compound; space group; system; method; VBM depth below vacuum [eV]
SrSbF₇; P1̄, #2; (023̄) facet; ML-r2SCAN+U; 9.88
InAl4Sb5; I-4; (001) surface; ML-r2SCAN+rVV10; 5.10
SrHfN2; R-3m; (10-10) surface; ML-r2SCAN+rVV10; 2.69
BiBO3; P6322; (0001) surface; ML-r2SCAN+D4; 4.92
CdNiSnO₄; Imma, #74; (011) facet; ML-DFT-r2SCAN; 4.39
Co2AgRh3S8; R-3m; (02-21) surface; ML-r2SCAN+rVV10; 5.29
Bi₆NiW₂O₁₃Br₅; P1̄, #2; (100) facet; ML-r2SCAN+rVV10; 5.53
BaGd2Sc2O7; P42/mnm; (211) surface; ML-r2SCAN+U+rVV10; 5.15